A fitted model's guesses (not simulated directly)

Within ML-r2SCAN+rVV10 with HSE06 band edges, the CuZn(110)/anatase-structured titanium dioxide (001) interface is found to have an electron barrier of 0.16 eV.
Within ML-r2SCAN with HSE06 band edges, Pd2Ge on AlGaN2(10-10) (remark: this method failed a lab check) is found to have an electron barrier of 2.13 eV.
tetragonal Be₂OS (I-42d, No. 122) was studied in ML-PBEsol+U, where its electronic permittivity equals 4.40.
Within ML-r2SCAN+rVV10 with HSE06 band edges, the tin(100)/tungsten trioxide (010) interface is found to have an electron barrier of 0.01 eV.
hexagonal CoFe₇Sc₃Y₂Sb₃ (P6₃/mmc, No. 194) was studied in ML-DFT (r2SCAN), where its plasma frequency equals 1.90 eV.
orthorhombic Mo₄NbBiO₁₆ (Pma2, No. 28) was studied in ML-DFT (r2SCAN), where its electronic permittivity equals 4.85.
Within ML-DFT (r2SCAN), cubic InZnPtRh (F-43m, No. 216) is found to have an estimated band gap of 0.00 eV.
Within ML-r2SCAN+rVV10, triclinic VO₂F·H₂O (P1, No. 1) is found to have an estimated band gap of 2.34 eV.